Rough figures, taken from calculations and perturbed at random.

Modelling F on O's site next to In on Sn's site in rutile SnO2 (P42/mnm) with approximate r2SCAN, one finds that the E(d = 4.26 Å) − E(nearest pair) for q = 0 (lowest found) is 0.5 eV.
We consider Ca substituting for Zr adjacent to N substituting for O in m-zirconium(IV) oxide, for which the approximate r2SCAN E(d = 4.27 Å) − E(nearest pair) for q = -3 (lowest found) is about -0.19 eV.
The E(d = 4.4 Å) − E(nearest pair) for q = -2 (lowest found) obtained with approximate r2SCAN for C substituting for O adjacent to Ti substituting for Zr in baddeleyite (zirconium(IV) oxide) is 0.4 eV.
In approximate r2SCAN, the E(d = 4.54 Å) − E(nearest pair) for q = 0 (lowest found) associated with Be substituting for Ga adjacent to S substituting for N in gallium mononitride is 0.73 eV.
We consider N substituting for O adjacent to Ti substituting for Zr in monoclinic zirconium(IV) oxide (P2_1/c, No. 14), for which the approximate r2SCAN E(d = 4.63 Å) − E(nearest pair) for q = -1 (lowest found) is 0.3 eV.
In this work, the E(d = 5.67 Å) − E(nearest pair) for q = 0 (lowest found) for Mg substituting for Ga adjacent to Sn substituting for Ga in gallium monoarsenide at the approximate r2SCAN level is about 0.2 eV.
For N substituting for O adjacent to Zn substituting for Al in α-aluminum(III) oxide, approximate r2SCAN gives the E(d = 4.16 Å) − E(nearest pair) for q = -2 (lowest found) as about -0.3 eV.
Density functional theory with approximate r2SCAN puts the E(d = 5.45 Å) − E(nearest pair) for q = +1 (lowest found) for a B substitutional adjacent to a Te substitutional in elemental silicon at about 0.6 eV.
The approximate r2SCAN number for the E(d = 3.87 Å) − E(nearest pair) for q = +3 (lowest found) of Nb on Ti's site next to a vacancy of O in anatase TiO2 (I41/amd) is about -0.27 eV.
Evaluating the E(d = 4.5 Å) − E(nearest pair) for q = -2 (lowest found) for Ca on Ga's site next to Zn on Ga's site in wurtzite GaN (P63mc) with approximate r2SCAN gives about -0.39 eV.
Within approximate r2SCAN, the E(d = 3.96 Å) − E(nearest pair) for q = -2 (lowest found) for N on S's site next to Nb on W's site in 2H-WS2 (P63/mmc) comes to -0.33 eV.
Using approximate r2SCAN, we find that the E(d = 4.64 Å) − E(nearest pair) for q = +1 (lowest found) for N substituting for O adjacent to an O vacancy in m-zirconium(IV) oxide is about 0.4 eV.
What does approximate r2SCAN give for the E(d = 3.83 Å) − E(nearest pair) for q = 0 (lowest found) of N substituting for O adjacent to Si substituting for In in c-diindium trioxide? 0.1 eV.
Within the approximate r2SCAN approximation, the E(d = 4.81 Å) − E(nearest pair) for q = -1 (lowest found) for F substituting for O adjacent to Mg substituting for Hf in ordered Hf0.5Zr0.5O2 (Pc, No. 7, chemically ordered alloy) takes the value about 0.7 eV.
The value we adopt for the approximate r2SCAN E(d = 4.5 Å) − E(nearest pair) for q = 0 (lowest found) of Be substituting for Ga adjacent to Ge substituting for Ga in gallium mononitride is about 0.11 eV.
For Mg substituting for Hf adjacent to N substituting for O in polar orthorhombic hafnium(IV) oxide (Pca2_1, No. 29), we find the approximate r2SCAN E(d = 4.16 Å) − E(nearest pair) for q = -3 (lowest found) to be -0.61 eV.
In the case of Se substituting for As adjacent to Si substituting for Ga in gallium monoarsenide, the E(d = 4.7 Å) − E(nearest pair) for q = +2 (lowest found) from approximate r2SCAN is about -0.3 eV.
Approximate r2SCAN E(d = 4.01 Å) − E(nearest pair) for q = +1 (lowest found) for As on Ge's site next to Sn on Ge's site in diamond-cubic Ge (Fd-3m): 0.24 eV.
